Predictions of a model fitted to DFT:

[ML-r²SCAN with HSE06 band edges] α-FeSi2/AlP(001) interface (remark: this method failed a lab check): Schottky barrier Φn = 0.75 eV
[ML-r²SCAN with HSE06 band edges] NbPt2/α-Ga2O3(0001) interface (remark: this method failed a lab check): Schottky barrier Φn = 0.78 eV
[ML-r²SCAN with HSE06 band edges] Nb3Au2 on β-Ga2O3(001) (remark: this method failed a lab check): Schottky barrier Φn = 0.09 eV
[ML-r²SCAN with HSE06 band edges] VB/ZnSe(001) interface (remark: this method failed a lab check): Schottky barrier Φn = 1.13 eV
[ML-r²SCAN with HSE06 band edges] Zr3Si2/CdZnTe2(110) interface (remark: this method failed a lab check): Schottky barrier Φn = 0.45 eV
[ML-r²SCAN with HSE06 band edges] Ru2Si/GaN(0001) interface (remark: this method failed a lab check): Schottky barrier Φn = 1.17 eV
[ML-r²SCAN with HSE06 band edges] VZn3/α-Ga2O3(0001) interface (remark: this method failed a lab check): Schottky barrier Φn = 1.01 eV
[ML-r²SCAN with HSE06 band edges] MoNi4/In2AsP(001) interface (remark: this method failed a lab check): Schottky barrier Φn = 0.02 eV
[ML-r²SCAN with HSE06 band edges] Ta2B/GaAs(100) interface (remark: this method failed a lab check): Schottky barrier Φn = 0.57 eV
[ML-r²SCAN with HSE06 band edges] YPt3/BAs(110) interface (remark: this method failed a lab check): Schottky barrier Φn = 1.52 eV
[ML-r²SCAN with HSE06 band edges] ZrRu/GaAs(100) interface (remark: this method failed a lab check): Schottky barrier Φn = 0.47 eV
[ML-r²SCAN with HSE06 band edges] Co2P/c-BN(110) interface (remark: this method failed a lab check): Schottky barrier Φn = 3.05 eV